However they are worded, all statements below give machine-learned estimates of the named method's results, not calculations or measurements. Some random noise has been added.

Question: For Zn on Si's site next to interstitial Nb in diamond cubic Si (Fd-3m), what is the E_bind (positive means attraction) for neutral defects in estimated DFT-HSE06? Answer: 2.3 eV.
Entry for a Bi–Na defect pair (Bi$_{\mathrm{Si}}$–Na$_{\mathrm{Si}}$) in Si: estimated DFT-HSE06 binding energy (positive if they attract) (between neutral defects) = 2.1 eV.
The short answer is that the estimated DFT-HSE06 neutral-interstitial binding energy for interstitial Pt trapped by the dopant-decorated vacancy Ga2V in diamond-cubic germanium (Fd-3m, #227) is about 3.80 eV.
Estimated DFT-HSE06 | the tantalum–vacancy complex (Ta_{Si}–V_{Ge}) in zinc-blende SiGe (F-43m, No. 216, compositionally ordered alloy) | binding energy for neutral defects (> 0 is attractive) | about 2.8 eV
If you need the total cluster binding energy for a single P3BeV defect in germanium (remark: all defects neutral), estimated DFT-HSE06 gives about 4.71 eV.
For a system consisting of the defect in germanium made by adding B at an interstitial site to the dopant-decorated vacancy Se3V, the estimated DFT-HSE06 interstitial detachment energy (cost of moving the added interstitial far from the cluster, all species neutral) is 1.4 eV.
The binding energy (positive if they attract) (between neutral defects) for the strontium-titanium pair (Sr_Si–Ti_i) in diamond cubic silicon, according to estimated DFT-HSE06, is 2.50 eV.
System: diamond cubic Si containing Zn at an interstitial site attached to the C4V cluster; functional: estimated DFT-HSE06; interstitial binding energy (relative to the existing neutral cluster and a distant neutral interstitial, positive if bound): 4.4 eV.
With exchange and correlation described by estimated DFT-HSE06, the total cluster binding energy for the vacancy-dopant cluster B2C2V in diamond-cubic Ge (Fd-3m) (remark: all defects neutral) is 0.5 eV.
For one Pt atom in an interstitial position added to the BeV complex in diamond-cubic Ge (Fd-3m) (remark: all defects neutral), the stepwise interstitial binding energy at the estimated DFT-HSE06 level of theory is about 4.0 eV.
As for a complex of one vacancy and three Te and one As on adjoining lattice sites in diamond-cubic Ge (Fd-3m), the overall cluster binding energy (all species neutral, positive when more stable than the fully separated parts) with estimated DFT-HSE06 comes out at 8.31 eV.
Applied to Mg on Ge's site next to interstitial O in zinc-blende SiGe (F-43m, an ordered alloy), estimated DFT-HSE06 gives the binding energy (positive = bound) for neutral defects as 1.7 eV.
Within the estimated DFT-HSE06 approximation, the trapping energy (energy released when the neutral cluster binds one more neutral interstitial) for the defect in Ge made by adding the O_i defect to a single C3V defect takes the value 1.7 eV.
Based on estimated DFT-HSE06, the pairing energy (energy released on pairing) for neutral defects for the C–W complex (C_{Si}–W_{i}) in zincblende SiGe (F-43m, No. 216, ordered alloy) is estimated at 0.9 eV.
Next is the Ru_i defect trapped by the vacancy-centred Si2V cluster in germanium, where estimated DFT-HSE06 puts the attachment energy (one extra neutral interstitial joining a neutral cluster, positive if bound) at about 4.7 eV.
In this work, the interstitial trapping energy for the complex formed when interstitial Ta joins a vacancy whose nearest neighbours include one Zn in diamond-cubic Ge (Fd-3m) (remark: all defects neutral) at the estimated DFT-HSE06 level is 3.4 eV.
Going by estimated DFT-HSE06, the capture energy (drop in energy on adding one neutral interstitial to the neutral cluster) for the complex formed when an interstitial C atom joins the vacancy-centred Mg3V cluster in diamond-cubic germanium should be 3.65 eV.
